Surrogate-model predictions

Calculations on the Li(Hf)–Y(Hf) complex in polar orthorhombic HfO2 in Pca2_1 with ML-predicted DFT-HSE06 (remark: shallow levels aren't counted) yield an ε(-2/-1) − Ev of 1.44 eV.
With ML-predicted DFT-HSE06, we obtain for the Se(O)–Sn(Zr) complex in m-ZrO2 (remark: shallow levels aren't counted) an ε(+2/+4) − Ev of 0.89 eV.
With ML-DFT-HSE06, we obtain for the Si(W)–Ni(i) complex in 2H-WS2 in P6_3/mmc (remark: shallow levels aren't counted) an acceptor ionization energy (-1/0) of 0.56 eV.
With estimated DFT-HSE06, we obtain for the Si(Hf)–Zn(Zr) complex in ordered Hf0.5Zr0.5O2 in Pc (compositionally ordered alloy) (remark: shallow levels aren't counted) an ε(+1/+2) − Ev of 0.43 eV.
Calculations on K on Ge's site next to Sc on Ge's site in rutile GeO2 in P42/mnm with ML-estimated DFT-HSE06 (remark: shallow levels aren't counted) yield an ε(-4/-3) − Ev of 2.43 eV.
Calculations on the Be(Ga)–Mo(Ga) complex in hexagonal GaN with estimated DFT-HSE06 (remark: shallow levels aren't counted) yield an ε(+1/+2) − Ev of 1.28 eV.
Calculations on the Fe(In)–Ga(In) complex in bixbyite In2O3 in Ia-3 with surrogate DFT-HSE06 (remark: shallow levels aren't counted) yield an ε(0/+1) − Ev of 0.6 eV.
With surrogate DFT-HSE06, we obtain for the As(N)–Zr(Al) complex in wurtzite AlN in P6_3mc (remark: shallow levels aren't counted) an ε(0/+1) − Ev of 4.31 eV.
Calculations on O on P's site next to Y on Ga's site in zinc-blende GaP in F-43m with ML-DFT-HSE06 (remark: shallow levels aren't counted) yield an acceptor ionization energy (-1/0) of 1.39 eV.
With estimated DFT-HSE06, we obtain for the Sn(Si)–Mn(i) complex in diamond cubic Si in Fd-3m (remark: shallow levels aren't counted) an ε(0/+1) − Ev of 1.03 eV.
Calculations on the B(Si)–I(O) complex in α-quartz SiO2 in P3_221 with ML-estimated DFT-HSE06 (remark: shallow levels aren't counted) yield an ε(+1/+2) − Ev of 0.7 eV.
With ML-estimated DFT-HSE06, we obtain for the La(Si)–La(Si) complex in beta-Si3N4 (remark: shallow levels aren't counted) an ε(+1/+2) − Ev of 0.27 eV.
With estimated DFT-HSE06, we obtain for the Hf(Zn)–V(Se) complex in zinc-blende ZnSe (remark: shallow levels aren't counted) an ε(+2/+4) − Ev of 0.37 eV.
With ML-predicted DFT-HSE06, we obtain for the C(i)–F(i) complex in 2H-WSe2 in P6_3/mmc (remark: shallow levels aren't counted) an ε(0/+1) − Ev of 1.08 eV.
With surrogate DFT-HSE06, we obtain for the Mo(Si)–H(i) complex in sinoite (Si2N2O) (remark: shallow levels aren't counted) an ε(+2/+3) − Ev of 0.81 eV.
With estimated DFT-HSE06, we obtain for the Mg(Si)–N(i) complex in 4H-SiC in P6_3mc (remark: shallow levels aren't counted) an acceptor ionization energy (-1/0) of 1.27 eV.
With surrogate DFT-HSE06, we obtain for the Ba(Al)–C(Al) complex in sapphire (Al2O3) (remark: shallow levels aren't counted) an acceptor ionization energy (-1/0) of 5.16 eV.
With surrogate DFT-HSE06, we obtain for In on Si's site next to Re on Si's site in HfSiO4 in I41/amd (remark: shallow levels aren't counted) an ε(+1/+2) − Ev of 2.58 eV.
With ML-predicted DFT-HSE06, we obtain for I on P's site next to O on P's site in zinc-blende InP in F-43m (remark: shallow levels aren't counted) an ε(+2/+3) − Ev of 0.59 eV.
Calculations on the Zn(Ge)–Zn(Ge) complex in diamond-cubic Ge with ML-estimated DFT-HSE06 (remark: shallow levels aren't counted) yield an ε(-4/-3) − Ev of 0.7 eV.